Hint: NaAl0.96Ga0.04Si has an ML-estimated Debye temperature of 370 K.
La₂B₅W₃ | ML-estimated Debye temperature | 454 kelvin
Exercise 4. Use the fact that the ML-estimated Debye temperature Θ_D of GdP₂Pt₂ is 240 K.
At ambient conditions the ML-estimated Debye θ of Ho₆Bi₆Cl₂O₁₇ is 216 K.
The reference value for the ML-estimated Debye temperature of Ti₀.₅₃Ta₀.₄₇B is 713 kelvins.
If I recall correctly, AlNbO has an ML-estimated Debye temperature of 594 K.
The ML-estimated Debye temperature θ_D exhibited by Rb₂GeSe₄ is 120 K.